Rough figures, taken from calculations and perturbed at random

[approximate HSE06] polar orthorhombic HfO2 (Pca21), Ti_Hf-V_Hf pair (remark: Ti_Hf–v_Hf(-4) may not be converged; Ti_Hf–v_Hf can rearrange into a lower defect; v_Hf(-4) may not be converged; v_Hf can rearrange into a lower defect): energy lowering upon pairing, Ti_Hf(0) + v_Hf(-4) → Ti_Hf–v_Hf(-4) = 0.58 eV
[approximate HSE06] β-Ga2O3, single Ti atom replacing Ga in the first coordination shell of the Zr-on-Ga substitution: binding energy for E_F pinned at mid-gap = -0.22 eV
[approximate HSE06] rutile SnO2 (P42/mnm), 1NN complex of substitutional Ga on the Sn site with one In atom in place of a host Sn atom: binding energy (positive if they attract) (Ga_Sn(-1) + In_Sn(-1) → Ga_Sn–In_Sn(-2)) = -0.59 eV
[approximate HSE06] β-Si3N4, complex of a Ge_Si substitution and substitutional germanium on the silicon sublattice: binding energy of the neutral pair = 0.08 eV
[approximate HSE06] diamond, C monovacancy and a single H interstitial side by side: binding energy associated with v_C(-1) + H_i(-1) → v_C–H_i(-2) = 4.78 eV
[approximate HSE06] h-BN (P63/mmc), nearest-neighbour pair of the N_B substitutional defect and the N-on-B substitution: neutral-state association energy = -0.09 eV
[approximate HSE06] hexagonal GaN, Mn_Ga-H_i pair: stabilization energy of the pair in Mn_Ga(0) + H_i(+1) → Mn_Ga–H_i(+1) = 0.57 eV
[approximate HSE06] sapphire (Al2O3), Ca on Al's site next to a vacancy of Al (remark: Ca_Al–v_Al(-1) can rearrange into a lower defect; Ca_Al–v_Al can rearrange into a lower defect; v_Al can rearrange into a lower defect): pair binding energy at total charge -1 = 0.56 eV